compound	symmetry	system	method	remark	result
K$_{2}$Zn(H$_{2}$P$_{2}$O$_{7}$)$_{2}$·2H$_{2}$O	P$\bar{1}$	Ba dopant on a K site (Ba$_\text{K}$), optimal growth conditions for forming the defect	ML-r2SCAN with HSE06 band edges	further charges may be stable	midgap formation energy 1.07 eV
magnesium carbonate (MgCO$_{3}$)	P$\bar{6}$m2	In dopant on a Mg site (In$_\text{Mg}$), optimal growth conditions for forming the defect	ML-r2SCAN with HSE06 band edges	further charges may be stable	midgap formation energy 0.98 eV
Sb2TeSe2	R3m	Si on Sb's site, in the growth that favours it most	ML-r2SCAN+rVV10 with HSE06 band edges	further charges may be stable	midgap formation energy 0.66 eV
Na2InHgPS4	Pm-3	P on S's site	an ML model of the study of a defect (r2SCAN+rVV10, against HSE06's band edges)	further charges may be stable	energy of formation of the defect with the Fermi energy at the gap centre, in the growth limit that favours it 1.86 eV
BP	P63mc	C on P's site, in the growth that favours it most	ML-r2SCAN with HSE06 band edges	further charges may be stable	midgap formation energy 1.36 eV
ordered Hg$_{0.25}$Cd$_{0.75}$Te	P$\bar{4}$m2	La dopant on a Hg site (La$_\text{Hg}$), optimal growth conditions for forming the defect	ML-r2SCAN+rVV10 with HSE06 band edges	further charges may be stable	midgap formation energy 1.37 eV
BeHgO$_{2}$	I$\bar{4}$2d	O self-interstitial (O$_\text{i}$), optimal growth conditions for forming the defect	ML-r2SCAN with HSE06 band edges	further charges may be stable	midgap formation energy 2.53 eV
Al$_{4}$S$_{7}$Sr	Pmn2$_{1}$	Al self-interstitial (Al$_\text{i}$), optimal growth conditions for forming the defect	ML-r2SCAN with HSE06 band edges	further charges may be stable	midgap formation energy 1.27 eV
strontium magnesium tungstate (Sr$_{2}$MgWO$_{6}$)	I4/m	vanadium dopant on a W site, optimal growth conditions for forming the defect	ML-r2SCAN with HSE06 band edges	further charges may be stable	midgap formation energy 0.51 eV
BeMgTe$_{2}$	I$\bar{4}$2d	Ce at an interstitial site (Ce$_\text{i}$)	an ML model of the study of a defect (r2SCAN+rVV10, against HSE06's band edges)	further charges may be stable	energy of formation of the defect with the Fermi energy at the gap centre, in the growth limit that favours it 3.24 eV
ordered Cd$_{0.8}$Zn$_{0.2}$S	R3m	Zn vacancy (V$_\text{Zn}$), optimal growth conditions for forming the defect	ML-r2SCAN with HSE06 band edges	further charges may be stable	midgap formation energy 1.73 eV
brownmillerite-type Fe$_{2}$O$_{5}$Sr$_{2}$	Ima2	Y dopant on a Sr site (Y$_\text{Sr}$), optimal growth conditions for forming the defect	ML-r2SCAN with HSE06 band edges	further charges may be stable	midgap formation energy 0.13 eV
Mg5CaO6	C2/m	Y on Ca's site, in the growth that favours it most	ML-r2SCAN with HSE06 band edges	further charges may be stable	midgap formation energy -0.50 eV
strontium indium sulfide (SrIn$_{2}$S$_{4}$)	Cmcm	S vacancy (V$_\text{S}$), optimal growth conditions for forming the defect	ML-r2SCAN+rVV10 with HSE06 band edges	further charges may be stable	midgap formation energy -0.15 eV
AlGa$_{6}$InS$_{12}$	R3m	Tb dopant on a Ga site (Tb$_\text{Ga}$)	an ML model of the study of a defect (r2SCAN, against HSE06's band edges, with one trapped carrier's self-interaction removed)	further charges may be stable	energy of formation of the defect with the Fermi energy at the gap centre, in the growth limit that favours it 1.18 eV
As$_{2}$CuGa$_{3}$Te$_{2}$	P$\bar{4}$m2	Ta dopant on a Ga site (Ta$_\text{Ga}$), optimal growth conditions for forming the defect	ML-r2SCAN+rVV10 with HSE06 band edges	further charges may be stable	midgap formation energy 2.54 eV